Machine-learning estimates, not calculations

Ru2Si(001) on Hf2S(10-12); ML-estimated r2SCAN+rVV10; ideal work of separation 4.3 J/m^2
Li(100) on Nb5Te4(110); ML-estimated r2SCAN+rVV10; ideal work of separation 1.1 J/m^2
HfSe3(001) on Xe(111); ML-estimated r2SCAN+rVV10; ideal work of separation 0.15 J/m^2
Pb3O4(100) on cubic BN(110); ML-estimated r2SCAN+rVV10; ideal work of separation 1.55 J/m^2
NiSi(111) on Hf5Te4(110); ML-estimated r2SCAN+rVV10; ideal work of separation 2.01 J/m^2
Ca(111) coating on CaO(110); ML-estimated r2SCAN+rVV10 (remark: this method failed a lab check: a work of adhesion's change between two substrates); ideal work of separation 1.29 J/m^2
RuAl(110) on La-ended La2SiO5(010) (X1 oxyorthosilicate structure); ML-estimated r2SCAN+rVV10 (remark: this method failed a lab check: a work of adhesion's change between two substrates); ideal work of separation 1.19 J/m^2
Ba3SnO(100) on BaF2(111); ML-estimated r2SCAN+rVV10 (remark: this method failed a lab check: work of separation); ideal work of separation 0.64 J/m^2
Al(100) on W2B(211); ML-estimated r2SCAN+rVV10; ideal work of separation 3.82 J/m^2
NiAl(110) on SrSn(001); ML-estimated r2SCAN+rVV10; ideal work of separation 1.42 J/m^2
cubic BN(110) on Pb3O4(100); ML-estimated r2SCAN+rVV10; ideal work of separation 0.89 J/m^2
Ru(10-10) on Nb5Se4(100); ML-estimated r2SCAN+rVV10; ideal work of separation 2.65 J/m^2